# Machine-learning estimates for possibly hypothetical materials (not first-principles results)

We ran ML-DFT-r2SCAN on Tl₂ZnSnTe₄ (thallium zinc tin telluride) (I4̄2m) and found that its bulk modulus K is 23.7 GPa.

We ran ML-r2SCAN+rVV10 on Ni(001) on NiGe(011) (MnP structure) (remark: this method failed a lab check) and found that its interface separation energy is 3.33 J/m2.

When Tl2GeTeS3 (P-1) is calculated with ML-DFT-r2SCAN, the r2SCAN electronic dielectric constant is 7.78.

We ran ML-PBE0 on LuScO₃ (lutetium scandium oxide) (Imma) (remark: without LO-TO splitting) and found that its highest optical phonon frequency at Γ is 707 1/cm.